ML-r²SCAN predicts that largely disordered IrLu/amorphous ZrO2 (remark: a learned potential made the glass; this method failed a lab check) has an effective work function of 3.6 eV.

ML-r²SCAN predicts that MgZr on amorphous HfO2 with 2 O/nm² between them (remark: a learned potential made the glass; this method failed a lab check) has an effective work function of 3.4 eV.

ML-r²SCAN predicts that Sn3W/amorphous Al2O3 (remark: a learned potential made the glass; this method failed a lab check) has an effective work function of 4.3 eV.

ML-r²SCAN gives crystalline Al3Mo/amorphous ZrO2 (remark: a learned potential made the glass; this method failed a lab check) an effective work function of 3.7 eV.

ML-r²SCAN predicts that AuIr3/amorphous Al2O3 (remark: a learned potential made the glass; this method failed a lab check) has an effective work function of 5.0 eV.

ML-r²SCAN predicts that crystalline HfOs/amorphous HfO2 (remark: a learned potential made the glass; this method failed a lab check) has an effective work function of 3.8 eV.

ML-r²SCAN gives crystalline TiYC2/amorphous Al2O3 (remark: a learned potential made the glass; this method failed a lab check) an effective work function of 3.6 eV.

ML-r²SCAN predicts that crystalline MoTa on amorphous Al2O3 with 2 O/nm² between them (remark: a learned potential made the glass; this method failed a lab check) has an effective work function of 4.2 eV.

ML-r²SCAN predicts that Mg3Be/amorphous ZrO2 (remark: a learned potential made the glass; this method failed a lab check) has an effective work function of 3.6 eV.

ML-r²SCAN predicts that NbY on amorphous HfSiO4 (remark: a learned potential made the glass; this method failed a lab check) has an effective work function of 3.7 eV.

ML-r²SCAN gives Sb3V on amorphous ZrO2 (remark: a learned potential made the glass; this method failed a lab check) an effective work function of 4.5 eV.

ML-r²SCAN predicts that crystalline Zr3Mo/amorphous HfSiO4, interfacial oxygen 7 nm⁻² (remark: a learned potential made the glass; this method failed a lab check) has an effective work function of 3.8 eV.

ML-r²SCAN predicts that crystalline AlW/amorphous Al2O3 (remark: a learned potential made the glass; this method failed a lab check) has an effective work function of 3.9 eV.

ML-r²SCAN gives Tl3Ag/amorphous SiO2 (remark: a learned potential made the glass; this method failed a lab check) an effective work function of 3.7 eV.

ML-r²SCAN predicts that crystalline Ru3CaN4/amorphous SiO2 (remark: a learned potential made the glass; this method failed a lab check) has an effective work function of 3.6 eV.

ML-r²SCAN gives W3Al/amorphous HfO2 (remark: a learned potential made the glass; this method failed a lab check) an effective work function of 3.7 eV.